Surrogate-model predictions

- Si2N2O [Cmc21], Ag on Si's site next to interstitial Li: ML-HSE binding energy for Ag_Si⁻ + Li_i⁺ → (Ag_Si-Li_i)⁰ (positive = bound) 1.63 eV
- wurtzite aluminum nitride, complex of a vacancy on the Al sublattice and a vacancy on the Al sublattice: ML-HSE binding energy for V_Al⁻ + V_Al⁻ → (V_Al-V_Al)²⁻ (positive = bound) 0.53 eV
- HfZrO4 [Pc], Zn on Hf's site next to Zr on O's site, an ordered alloy: estimated HSE binding energy for Fermi energy at the conduction band edge (positive = bound) 0.88 eV
- h-boron nitride [P6_3/mmc, hexagonal], complex of Hf substituting for B and S substituting for N: ML-estimated HSE binding energy for Fermi energy at the conduction band edge (positive = bound) 1.57 eV
- beta-gallium oxide, complex of Ge substituting for Ga and N in an interstitial position: ML-HSE binding energy for Ge_Ga⁺ + N_i⁰ → (Ge_Ga-N_i)⁺ (positive = bound) -0.02 eV
- diamond-cubic germanium, complex of a N substitutional and a Zr substitutional: ML-estimated HSE binding energy for neutral defects (positive = bound) 1.16 eV
- sphalerite-type cadmium telluride, complex of Ca substituting for Cd and P substituting for Te: estimated HSE binding energy for Fermi energy at mid-gap (positive = bound) 0.24 eV
- beta-Si3N4 [P63/m], S on N's site next to interstitial H: estimated HSE binding energy for S_N⁺ + H_i⁻ → (S_N-H_i)⁰ (positive = bound) 1.5 eV
- 4H-silicon carbide [P6_3mc, hexagonal], complex of S substituting for Si and Sn substituting for Si: ML-estimated HSE binding energy for S_Si⁰ + Sn_Si⁰ → (S_Si-Sn_Si)⁰ (positive = bound) 0.16 eV
- zincblende zinc selenide [F-43m, cubic], complex of Ti substituting for Zn and a vacancy on the Zn sublattice: ML-predicted HSE binding energy for Ti_Zn⁺ + V_Zn²⁻ → (Ti_Zn-V_Zn)⁻ (positive = bound) 0.92 eV
- cubic yttrium oxide [Ia-3, cubic], complex of As substituting for Y and a vacancy on the Y sublattice: estimated HSE binding energy for Fermi energy at the conduction band edge (positive = bound) -1.76 eV
- monoclinic zirconia, complex of B substituting for Zr and Li substituting for Zr: ML-predicted HSE binding energy for neutral defects (positive = bound) 1.44 eV
- monoclinic hafnium oxide, complex of Cr in an interstitial position and Ni in an interstitial position: surrogate HSE binding energy for Fermi level at the host's own trapped hole's level (positive = bound) -2.41 eV
- wurtzite gallium nitride [P6_3mc, hexagonal], complex of La substituting for Ga and W substituting for Ga: ML-estimated HSE binding energy for La_Ga⁰ + W_Ga²⁺ → (La_Ga-W_Ga)²⁺ (positive = bound) 0.27 eV
- alpha-Al2O3 [R-3c], Cl on O's site next to Ga on O's site: ML-estimated HSE binding energy for Cl_O⁺ + Ga_O⁺ → (Cl_O-Ga_O)²⁺ (positive = bound) 0.37 eV
- diamond cubic silicon, complex of an In substitutional and Mn in an interstitial position: estimated HSE binding energy for In_Si⁻ + Mn_i⁺ → (In_Si-Mn_i)⁰ (positive = bound) 0.71 eV
- tetragonal strontium titanate [I4/mcm, tetragonal], complex of B substituting for Sr and Ca substituting for Sr: surrogate HSE binding energy for Fermi level at the host's own trapped hole's level (positive = bound) -0.03 eV
- zincblende SiGe, complex of a vacancy on the Ge sublattice and Cu in an interstitial position, ordered alloy phase: ML-predicted HSE binding energy for V_Ge⁰ + Cu_i⁺ → (V_Ge-Cu_i)⁺ (positive = bound) 1.28 eV
- alpha-tin monoxide [P4/nmm, tetragonal], complex of Ag substituting for Sn and Si substituting for Sn: ML-predicted HSE binding energy for Fermi energy at mid-gap (positive = bound) 0.16 eV
- bixbyite indium oxide, complex of Al substituting for In and Ni in an interstitial position: ML-estimated HSE binding energy for Al_In⁰ + Ni_i⁰ → (Al_In-Ni_i)⁰ (positive = bound) 0.35 eV
- tetragonal ZrSiO4 (zirconium silicate) [I4_1/amd, tetragonal], complex of Hf substituting for Zr and Mg substituting for Zr: ML-predicted HSE binding energy for neutral defects (positive = bound) 0.07 eV
- zincblende indium phosphide, complex of As substituting for P and Cd substituting for In: ML-predicted HSE binding energy for As_P⁰ + Cd_In⁻ → (As_P-Cd_In)⁻ (positive = bound) 0.01 eV
- hexagonal La2O3 [P-3m1], Re on La's site next to Sn on La's site: estimated HSE binding energy for Re_La³⁺ + Sn_La⁺ → (Re_La-Sn_La)⁴⁺ (positive = bound) 0.23 eV
- zincblende zinc telluride, complex of Mg substituting for Zn and Zr substituting for Zn: surrogate HSE binding energy for Mg_Zn⁰ + Zr_Zn⁰ → (Mg_Zn-Zr_Zn)⁰ (positive = bound) 0.11 eV